Machine-learning estimates, not calculations

formula, functional, remark, result
Pmc21 InGaN2(100) [wurtzite (11-20)] on I-4 Cu2ZnSnSe4(100), ML-predicted r²SCAN+rVV10, -, ideal work of separation (W_sep) 1.21 J/m^2
HfMo₂(111) [Fd3̄m]/MgBe₂N₂(0001) [P3̄m1], ML-predicted r²SCAN+rVV10, this method failed a lab check: work of separation, ideal work of separation (W_sep) 2.56 J/m^2
BaNbO₃(111) [Pm3̄m]/Rb₂PtCl₆(111) [Fm3̄m], ML-predicted r²SCAN+rVV10, this method failed a lab check: work of separation, ideal work of separation (W_sep) 1.66 J/m^2
PrPt₂(110) [Fd3̄m]/CuGaSe₂(110) [I4̄2d], ML-predicted r²SCAN+rVV10, this method failed a lab check: work of separation, ideal work of separation (W_sep) 1.82 J/m^2
AgCd₂GaS₄(100) [Pmn2₁]/CdO(100) [Fm3̄m], ML-predicted r²SCAN+rVV10, -, ideal work of separation (W_sep) 0.82 J/m^2
TaN(112̄0) [P6̄2m]/SrGa₄(112) [I4/mmm], ML-predicted r²SCAN+rVV10, -, ideal work of separation (W_sep) 1.6 J/m^2
Re(0001) on KBr(001) (rock salt structure), ML-predicted r²SCAN+rVV10, this method failed a lab check: a work of adhesion's change between two substrates, separation work 0.47 J/m^2
Mo(110) [Im3̄m]/AlP(111)A [F4̄3m], ML-predicted r²SCAN+rVV10, this method failed a lab check: work of separation, ideal work of separation (W_sep) 3 J/m^2
CuAl₂(211) [I4/mcm]/Ni(100) [Fm3̄m], ML-predicted r²SCAN+rVV10, -, ideal work of separation (W_sep) 4.59 J/m^2
P4/mmm FePt(001) on P6/mmm SrPd5(10-10), ML-predicted r²SCAN+rVV10, -, ideal work of separation (W_sep) 3.78 J/m^2
TaRuSb(110) [F4̄3m]/AlSb(110) [F4̄3m], ML-predicted r²SCAN+rVV10, -, ideal work of separation (W_sep) 2.31 J/m^2
Ti₂Se(100) [Pnnm]/Zn(0001) [P6₃/mmc], ML-predicted r²SCAN+rVV10, -, ideal work of separation (W_sep) 2.32 J/m^2
Pd(100) [Fm3̄m]/Ca₃Ti₂O₇(110) [Cmc2₁], ML-predicted r²SCAN+rVV10, this method failed a lab check: work of separation, ideal work of separation (W_sep) 1.06 J/m^2
Ti₅Si₃(101̄0) [P6₃/mcm]/ScGe(111) [Cmcm], ML-predicted r²SCAN+rVV10, -, ideal work of separation (W_sep) 2.8 J/m^2
VIr₃(100) [Pm3̄m]/LaMg₃(110) [Fm3̄m], ML-predicted r²SCAN+rVV10, -, ideal work of separation (W_sep) 3.89 J/m^2
K₃As(0001) [P6₃/mmc]/SnWO₄(010) [Pnna], ML-predicted r²SCAN+rVV10, -, ideal work of separation (W_sep) 1.24 J/m^2